Machine-learning estimates, not calculations

According to ML-predicted DFT-HSE06, C on O's site next to N on O's site in wurtzite ZnO (P63mc) has an E_b ((C_O–N_O)⁺³ from C_O⁺² + N_O⁺¹, > 0 is attractive) of 3.56 eV.

According to ML-predicted DFT-HSE06, S on O's site next to a vacancy of N in Si2N2O (Cmc21) has an E_b ((S_O–V_N)⁺¹ from S_O⁰ + V_N⁺¹, > 0 is attractive) of 0.68 eV.

According to ML-DFT-HSE06, the As_Hf–Lu_Hf pair in Hf1 O2 (Pca2₁) has an E_b (n-type limit, E_F = E_c, > 0 is attractive) of -0.21 eV.

At the ML-DFT-HSE06 level, the Mn_Ga–Y_Ga pair in hexagonal GaN shows an E_b (p-type limit, E_F = E_v, > 0 is attractive) of 0.22 eV.

At the ML-predicted DFT-HSE06 level, the S_O–V_Zn pair in Ga1 In1 O4 Zn1 (P2/m) (an ordered alloy) shows an E_b (p-type limit, E_F = E_v, > 0 is attractive) of 4.14 eV.

According to surrogate DFT-HSE06, Mn on Al's site next to Zr on Al's site in wurtzite AlN (P63mc) has an E_b (neutral defects, > 0 is attractive) of 3.06 eV.

According to surrogate DFT-HSE06, Ga on Cu's site next to La on Cu's site in Cu2O (Pn-3m) has an E_b ((Ga_Cu–La_Cu)⁺² from Ga_Cu⁰ + La_Cu⁺², > 0 is attractive) of 0.26 eV.

At the estimated DFT-HSE06 level, the Ga_Si–Se_Si pair in diamond cubic Si (Fd3̄m) shows an E_b (n-type limit, E_F = E_c, > 0 is attractive) of 0.75 eV.

According to ML-DFT-HSE06, the Sn_Si–Zn_Si pair in β-Si₃N₄ has an E_b ((Sn_Si–Zn_Si)⁻⁴ from Sn_Si⁻² + Zn_Si⁻², > 0 is attractive) of -1.47 eV.

At the surrogate DFT-HSE06 level, the Se_O–V_O pair in theta-Al₂O₃ shows an E_b ((Se_O–V_O)⁺² from Se_O⁰ + V_O⁺², > 0 is attractive) of 0.86 eV.

At the ML-estimated DFT-HSE06 level, the C_P–Liᵢ pair in zinc-blende InP shows an E_b (neutral defects, > 0 is attractive) of 1.76 eV.

According to ML-predicted DFT-HSE06, the Ca_Al–Ti_Al pair in rhombohedral perovskite LaAlO₃ has an E_b ((Ca_Al–Ti_Al)⁻¹ from Ca_Al⁻¹ + Ti_Al⁰, > 0 is attractive) of 0.05 eV.

At the ML-estimated DFT-HSE06 level, As on C's site next to Mn on Si's site in 4H-SiC (P63mc) shows an E_b (neutral defects, > 0 is attractive) of 2.6 eV.

At the ML-predicted DFT-HSE06 level, the K_Be–Liᵢ pair in wurtzite BeO (P6₃mc) shows an E_b ((K_Be–Liᵢ)⁺¹ from K_Be⁰ + Liᵢ⁺¹, > 0 is attractive) of 0.69 eV.

According to ML-DFT-HSE06, B on Si's site next to Fe on Si's site in α-quartz SiO2 (P3221) has an E_b ((B_Si–Fe_Si)⁻¹ from B_Si⁻¹ + Fe_Si⁰, > 0 is attractive) of 0.66 eV.

According to surrogate DFT-HSE06, the In_Ga–Si_As pair in zinc-blende GaAs (F4̄3m) has an E_b (neutral defects, > 0 is attractive) of -0.04 eV.